The accepted ML-estimated refractive index of K2PbF6 is 1.47.
Example 2.3. Ba7Be6Pd2O15 has an ML-estimated refractive index of 1.86.